ML estimates for materials that may not exist

Formula  Space group  Functional  Result
MgRh2Cd  Fm-3m  ML-r²SCAN  imaginary part of the interband dielectric function at 1 eV 12.8
Cu3Sn(100) grown on Nb2AlC(0001)  -  ML-r2SCAN+rVV10  junction contact potential -0.13 eV
In3IrBa2  P31m  ML-r²SCAN  SOC-corrected cohesive energy 3.32 eV per atom
OsNa2Br6  R-3  ML-r2SCAN+rVV10  volume 27.5 Å³ per atom
Sr3ZnGe3  C2/m  ML-r²SCAN  ρλ product along the least favorable axis 231 ×10⁻¹⁶ Ω m²
Sr2Cu3Al5  Ibam  ML-r²SCAN  lowest Drude plasma frequency 4.10 eV
Ho2Ge2PtAu  P63mc  ML-r²SCAN  single-crystal elastic constant C33 126 GPa
Bi2Mn2EuCaRb4P2  P-421c  ML-HSE06  estimated smallest direct gap including spin–orbit coupling (SOC) 1.10 eV